crystal & symmetry & theory & estimated band gap [eV] \\
\hline
Pd₅MgLa₆ & No. 71 & ML-r²SCAN & 0.0 \\